Crystal	Method	Remark	Electron barrier height [eV]
MgTe (10-10) contacted by MoP (0001), fit 3	ML-r2SCAN+rVV10 with HSE06 band edges	this method failed a lab check	1.4
SnSb2Te4 (0001) contacted by TiAl (110)	ML-r2SCAN+rVV10 with HSE06 band edges	this method failed a lab check	-0.2
AlN (10-10) contacted by monoclinic MoO2 (10-1)	ML-r2SCAN+rVV10 with HSE06 band edges	this method failed a lab check	3.5
CaZn2As2 (0001) contacted by TaC (100)	ML-r2SCAN+rVV10 with HSE06 band edges	this method failed a lab check	0.8